Output of a DFT surrogate (not calculations)

Calculations on triclinic Ca$_8$InCr$_7$F$_{40}$ (P$\bar{1}$, No. 2) with ML-r²SCAN+U and HSE06 yield a static dielectric constant of 6.38. Calculations on TeH28C19N6O10 (Cm) with ML-r²SCAN+rVV10 yield a hole mass of 9.9 m_e. Calculations on monoclinic Sr$_2$Y$_2$S$_5$ (P2$_1$/m, No. 11) with ML-r²SCAN and r²SCAN+rVV10 yield an electronic permittivity of 5.09. With ML-r2SCAN meta-GGA, we obtain for tetragonal TaW$_3$Si$_8$ (P4/mmm, No. 123) a plasma frequency of 3.69 eV. Calculations on cubic WO$_3$(310) surface (Fd$\bar{3}$m, No. 227) with ML-r2SCAN meta-GGA yield an ionization potential of 8.38 eV. Calculations on rhombohedral Fr$_2$CsP$_3$F$_{18}$ (R$\bar{3}$m, No. 166) with ML-HSE06 hybrid DFT yield a predicted band gap of 9.13 eV. Calculations on orthorhombic Ga$_4$TeSe$_3$ (Cmce, No. 64) with ML-r²SCAN and r²SCAN+rVV10 yield an electronic permittivity of 7.49. With ML-r²SCAN+U, we obtain for rhombohedral SrHo$_2$TiO$_6$ (R3, No. 146) a shear modulus of 61 GPa. Calculations on rhombohedral Tl$_2$Mg$_3$PtO$_8$ (R$\bar{3}$m, No. 166) with ML-r2SCAN meta-GGA yield a predicted band gap of 1.10 eV. With ML-r²SCAN+rVV10, we obtain for triclinic Ba$_2$SnF$_6$ (P$\bar{1}$, No. 2) a mean electron effective mass of 1.23 electron masses. With ML-HSE06 hybrid DFT, we obtain for orthorhombic CaZn$_3$S$_4$(110) surface (Cmc2$_1$, No. 36) (from the bulk band edges) an ionization potential of 6.41 eV. With an ML model of a dielectric-dependent hybrid + spin-orbit coupling, we obtain for the junction between lead titanate and barium stannate, pseudomorphic on KTa$_{0.25}$Nb$_{0.75}$O$_3$(001) (remark: this method failed a lab check) an electron barrier from the first layer into the second of -0.41 eV.